Estimates, from a fitted model

For each compound: ML-estimated fundamental gap [electron-volts]; ML-estimated characteristic Debye temperature [K]; ML-estimated thermal conductivity λ [W/(m K)]
Na3HgBr5 | 3.51, 134, 0.53
GdPS2O8 | 6.24, 366, 2.4
Nd0.8Pr0.2O0.7H1.6 | 2.66, 371, 2.0
BeS0.2Se0.8 | 3.89, 476, 32
LiYV4O12 | 2.80, 425, 2.9
Sr3Ag2Sn2As4 | 0.46, 228, 1.0
Na0.4Tl0.6SbTe2 | 0.49, 157, 0.58
Rb2SrTa2GeO9 | 4.23, 386, 1.3
Cu0.05Na0.95SbS2 | 1.60, 221, 1.0
K2SeI6 | 1.32, 113, 0.50
GeS2O6 | 5.79, 318, 4.8
Ca0.8Ba0.2CuO2 (P4/mmm) | 1.36, 437, 4.1
AgMgInTe3 | 1.56, 164, 0.8
CdPbN2 | 0.58, 278, 17
Pr0.9Nd0.1ZnAsO | 1.72, 316, 2.5
Sr4As2(S2O7)3 | 4.98, 331, 1.4